ML-DFT (r2SCAN) gives La$_{2}$Rh$_{5}$P$_{2}$ (space group P4/mmm) an electronic DOS at the Fermi energy of 0.290 per eV per atom.

ML-DFT (r2SCAN) predicts that Sc$_{5}$Se$_{2}$Sb$_{2}$ (space group Cmce) has an electronic DOS at the Fermi energy of 0.694 per eV per atom.